Machine-learning estimates, not calculations

surrogate r²SCAN+rVV10 predicts that a K$_{2}$HgO$_{2}$(001)/NaH(100) junction has a work of separation of 0.2 J/m².